Surrogate-model predictions

Formula, Method, Remark, Result
P63mc MoN(10-10) on Pnnm PtGe2(110), surrogate r2SCAN+rVV10, -, work of separation (WoS) 1.91 J m⁻²
BaWO4(001) deposited on YN(100), surrogate r2SCAN+rVV10, -, work of separation (WoS) 0.79 J m⁻²
SrHg(110) deposited on LaInO3(110), surrogate r2SCAN+rVV10, this method failed a lab check: work of separation, work of separation (WoS) 1.69 J m⁻²
Fe(110) on top of Si-terminated RuSi(111), surrogate r2SCAN+rVV10, "this method has passed no lab check, and failed one on pairs that react", interfacial cleavage energy 3.92 J m⁻²
PdTe2(0001) deposited on Sr2GeSe4(100), surrogate r2SCAN+rVV10, this method failed a lab check: work of separation, work of separation (WoS) 0.37 J m⁻²
ZrRh3(100) deposited on ZnAl2O4(100), surrogate r2SCAN+rVV10, this method failed a lab check: work of separation, work of separation (WoS) 3.11 J m⁻²
LiAlSi(100) deposited on Ba3TiS5(001), surrogate r2SCAN+rVV10, -, work of separation (WoS) 1.26 J m⁻²
SnTe(110) deposited on Cu3NbSe4(110), surrogate r2SCAN+rVV10, -, work of separation (WoS) 0.61 J m⁻²
V3B2(110) deposited on ferroelectric orthorhombic HfO2(110), surrogate r2SCAN+rVV10, this method failed a lab check: work of separation, work of separation (WoS) 2.82 J m⁻²
Al(001) on top of Li2O(110), surrogate r2SCAN+rVV10, this method failed a lab check: a work of adhesion's change between two substrates, interfacial cleavage energy 1.46 J m⁻²
R-3m KYS2(10-14) on F-43m ScNiBi(110), surrogate r2SCAN+rVV10, -, work of separation (WoS) 0.76 J m⁻²
Pt2Te3(0001) deposited on HfTe5(010), surrogate r2SCAN+rVV10, -, work of separation (WoS) 0.26 J m⁻²
W2B(101) deposited on Nb2AlC(0001), surrogate r2SCAN+rVV10, -, work of separation (WoS) 5.7 J m⁻²
Ba2MgWO6(100) deposited on Sr2TiO4(001), surrogate r2SCAN+rVV10, -, work of separation (WoS) 2.77 J m⁻²
Pm-3n Mo3Ga(111) on P63/mmc Ti2InN(0001), surrogate r2SCAN+rVV10, -, work of separation (WoS) 4.43 J m⁻²
VP(10-10) deposited on WB(001), surrogate r2SCAN+rVV10, -, work of separation (WoS) 3.87 J m⁻²